Machine-learning estimates, not calculations

According to ML-estimated r2SCAN+rVV10, C15 MgCu2(111) grown on orthorhombic Cu2GeTe3(010) has a work of separation of 1.3 J/m².

According to ML-estimated r2SCAN+rVV10, hexagonal Ru(10-11) grown on rhombohedral RbHoSe2(10-11) (remark: this method failed a lab check: work of separation) has a work of separation of 1.5 J/m².